{"formula": "K2NpLa2Se6", "sg": "C2/m", "xc": "ML-r2SCAN+rVV10", "effective mass (holes) [m_e]": 7}